These calculated values have been blurred a little, so none is exact.

This section concerns the complex formed by a F-for-O substitution and a F-for-O substitution in sapphire (Al<sub>2</sub>O<sub>3</sub>), whose association energy (positive if bound) for neutral pair from neutral constituents in approximate DFT-HSE06 is about 2.6 eV.
Approximate r2SCAN+rVV10 with HSE06 band edges | the 2D heterostructure Bi<sub>2</sub>Te<sub>3</sub>/MoSi<sub>2</sub>N<sub>4</sub> (remark: this method failed a lab check: barrier for holes) | valence band offset ΔE<sub>v</sub> (positive if lower in the top layer) | about -0.70 eV
Question: For P-4m2 AlGaAs2(001) [zincblende (100)] on I4/mcm AgAuF4(100), what is the conduction band offset ΔE<sub>c</sub> (positive if lower in the substrate) in approximate r2SCAN+rVV10 with HSE06 band edges? Answer: about 0.93 eV.
For a Ga<sub>0.9375</sub>In<sub>0.0625</sub>Sb/InSb<sub>0.125</sub>As<sub>0.875</sub> heterostructure, (001) orientation, at the in-plane lattice constant of GaSb, the valence band offset ΔE<sub>v</sub> (positive if lower in the second layer) at the approximate HSE06 + spin-orbit coupling level of theory is 0.38 eV.
With exchange and correlation described by approximate DFT-r2SCAN, the three-dimensional migration energy for La migration by the interstitial mechanism in ZnSe (F-43m, zinc-blende, charge +3) is 0.74 eV.
For reference, the approximate r2SCAN+rVV10 work per unit area to separate the interface into two free surfaces for C2/m Nb2Se(100) on C2/c GdNbO4(110) (remark: this method failed a lab check: work of separation) is about 1.4 J/m^2.
For a-ZrO<sub>2</sub> covered by largely disordered Cd<sub>3</sub>Lu, with 4.5 O/nm² at the interface (remark: a learned potential made the glass), approximate DFT-r2SCAN gives the unrelaxed work of separation as about 3.8 J/m^2.
Approximate r2SCAN+rVV10 with HSE06 band edges puts the valence band offset ΔE<sub>v</sub> (positive if lower in the top layer) for BiClTe on GeBi2Te4 (remark: this method failed a lab check: barrier for holes) at 0.7 eV.
In this work, the association energy (positive if bound) for neutral pair from neutral constituents for the complex formed by a S-for-N substitution and a B-for-Al substitution in AlN at the approximate DFT-HSE06 level is 1.35 eV.
At the approximate DFT-HSE06 level, the (-2/-3) CTL above the VBM for Hf on La's site next to a vacancy of La in hexagonal La2O3 (P-3m1) is about 5.06 eV.
Modelling vacancy-mediated Sb diffusion on the Ge sublattice in Ge (doubly negative, unpaired electrons: 1) (remark: At the lowest form or the saddle a carrier is only weakly bound, and spreads over much of the supercell; The program warned of excitonic_instability at the lowest form or on the highest hop, so an electronic state may not be the lowest) with approximate DFT-r2SCAN, one finds that the highest transition state energy for dopant hopping is about 0.2 eV.
For the average segregation energy per defect for the Ru (20-23) grain boundary with O segregated to interstitial sites 1 and 3, the approximate LDA (VASP, on a learned potential's structure) value is -1.85 eV.
For HfPd3 on ZnS(001) (remark: this method failed its lab check), we find the approximate r2SCAN with HSE06 band edges electron barrier height to be 0.7 eV.
